Estimated by a model fitted to DFT

Q: What does ML-estimated HSE06 give for one F atom in an interstitial position in the first coordination shell of one Mg atom in place of a host Al atom in θ-Al2O3?
A: The binding energy (positive if they attract) (Mg_Al(0) + F_i(+1) → Mg_Al–F_i(+1)) is 0.76 eV.

Q: What does surrogate HSE06 give for the Te-on-S substitution in the first coordination shell of the V_W defect in bulk 2H-WS2?
A: The complex binding energy with E_F at mid-gap is 1.12 eV.

Q: What does surrogate DFT-HSE06 give for a pair made of a substitutional vanadium dopant and a substitutional P dopant in diamond (C)?
A: The complex binding energy (EF at the VBM, positive = bound) is -2 eV.

Q: What does ML-estimated HSE06 give for Ba on Zr's site next to W on Zr's site in monoclinic ZrO2 (P21/c)?
A: The fixed-charge binding energy for Ba_Zr(0) + W_Zr(+2) → Ba_Zr–W_Zr(+2) is 0.26 eV.

Q: What does ML-predicted HSE06 give for a nearest-neighbor pair of a Cr interstitial and As at a Ge site in germanium?
A: The pair binding energy at total charge +2 is -0.18 eV.

Task: estimate the ML-estimated HSE06 result for an oxygen self-interstitial paired with vanadium at an interstitial site in quartz (silicon dioxide) (P3221, #154).
Answer: binding energy E_b for (O_i–vanadium_i)⁰ formed from O_i⁻ + vanadium_i⁺ (energy cost of separating the pair) 3.43 eV

Q: What does surrogate HSE06 give for substitutional S on the O site and substitutional Be on the Hf site on neighbouring sites in monoclinic HfO2 (P21/c)?
A: The binding energy (positive if they attract) (Be_Hf(0) + S_O(+4) → Be_Hf–S_O(+4)) is 5.68 eV.

Task: estimate the ML-estimated HSE06 result for one Y atom in place of a host Ga atom in the first coordination shell of one C atom in place of a host O atom in β-Ga2O3.
Answer: pair binding energy at total charge +4 -0.44 eV

Q: What does estimated HSE06 give for N in place of one C atom beside Lu at a Si site in β-SiC?
A: The energy lowering upon pairing, Lu_Si(0) + N_C(+1) → Lu_Si–N_C(+1) is 1.07 eV.

Q: What does ML-estimated HSE06 give for Se substituting for Si adjacent to the Sb_Si substitutional defect in diamond cubic Si (Fd-3m)?
A: The complex binding energy for total charge +1 is 0.65 eV.

Task: estimate the ML-estimated HSE06 result for Be on Zr's site next to Lu on Hf's site in HfZrO4 (Pc) (an ordered alloy).
Answer: binding energy (positive if they attract) (Be_Zr(+1) + Lu_Hf(-1) → Be_Zr–Lu_Hf(0)) 1.07 eV

Task: estimate the ML-HSE06 result for the Si_Mo-Cr_i pair in bulk 2H-MoS2.
Answer: binding energy (positive if they attract) (Si_Mo(-2) + Cr_i(+1) → Si_Mo–Cr_i(-1)) 1.58 eV

Task: estimate the ML-predicted HSE06 result for a complex of B substituting for Si and a S atom occupying a Ge site in zinc-blende SiGe (an ordered alloy).
Answer: binding energy for E_F pinned at the conduction band's bottom 0.3 eV

Task: estimate the ML-HSE06 result for a single Cl atom replacing As as a nearest neighbour of an interstitial Na atom in zinc-blende GaAs.
Answer: fixed-charge binding energy (q = -1) 0.39 eV

Q: What does ML-predicted HSE06 give for a H interstitial beside Zr in place of one Sn atom in rutile SnO2?
A: The defect-pair binding energy for Zr_Sn(0) + H_i(+1) → Zr_Sn–H_i(+1) is 0.16 eV.

Q: What does ML-HSE06 give for Cd on Ca's site next to N on F's site in fluorite CaF2?
A: The energy released by the reaction Cd_Ca(0) + N_F(+1) → Cd_Ca–N_F(+1) is 0.79 eV.

Q: What does surrogate HSE06 give for Lu substituting for Si next to interstitial Cl in zircon-type HfSiO4?
A: The energy lowering upon pairing, Lu_Si(+1) + Cl_i(+1) → Lu_Si–Cl_i(+2) is 0.99 eV.

Q: What does ML-estimated HSE give for a complex of Hf substituting for Cu and a vanadium interstitial defect in cuprite (cuprous oxide)?
A: The binding energy (positive if they attract) (Fermi level at the valence band's top) is -0.88 eV.

Task: estimate the ML-estimated HSE06 result for Y substituting for Al adjacent to Zn at a site normally held by Al in wurtzite AlN (P63mc).
Answer: fixed-charge binding energy (q = 0) 0.16 eV

Q: What does ML-estimated HSE06 give for the Na_In-Si_In complex in CuAu-I ordered InGaAs2 (P-4m2) (an ordered alloy)?
A: The binding energy (Fermi level at the conduction band's bottom) is 0.65 eV.

Task: estimate the ML-estimated HSE06 result for Te in place of one O atom beside C replacing an O atom in tetragonal SrTiO3.
Answer: equilibrium binding energy at the host's own trapped hole's level -2.14 eV

Task: estimate the ML-estimated HSE06 result for Ta replacing a La atom beside Ca on the La site in rhombohedral LaAlO3.
Answer: fixed-charge binding energy for Ca_La(0) + Ta_La(+2) → Ca_La–Ta_La(+2) 0.25 eV

Q: What does ML-HSE06 give for the Si-on-Ga substitution in the first coordination shell of substitutional Zr on the Ga site in InGaZnO4 (P2/m) (an ordered alloy)?
A: The fixed-charge binding energy (q = +2) is -0.13 eV.

Q: What does ML-estimated HSE06 give for Ca at a site normally held by Si and Al occupying one Si site on neighbouring sites in beta-Si3N4 (P63/m)?
A: The complex binding energy with E_F at mid-gap is -1.31 eV.